ML estimates for known or invented materials (not simulated directly):

rhombohedral Mg₃Si₅Sb₆ [R3] | ML-r2SCANh | total (electronic + ionic) dielectric constant: 12.0
gallium arsenide–Al₀.₆₂₅Ga₀.₃₇₅As₀.₆₈₇₅P₀.₃₁₂₅ heterointerface on a (001) GaAs₀.₇₅P₀.₂₅ substrate | ML-HSE06 with spin–orbit coupling (remark: this method failed a lab check) | band offset VBM(GaAs) − VBM(Al₀.₆₂₅Ga₀.₃₇₅As₀.₆₈₇₅P₀.₃₁₂₅): 0.54 eV
InAlP (In content 81.25%)–Al₀.₂₅Ga₀.₇₅As₀.₉₃₇₅Sb₀.₀₆₂₅ heterointerface on a (001) GaSb substrate | ML-HSE06 with spin–orbit coupling (remark: this method failed a lab check) | band offset CBM(Al₀.₂₅Ga₀.₇₅As₀.₉₃₇₅Sb₀.₀₆₂₅) − CBM(In₀.₈₁₂₅Al₀.₁₈₇₅P): -0.24 eV
monoclinic Cs₂WS₃ [C2/c], (201̄) surface | ML-r2SCAN | ionization potential: 2.94 eV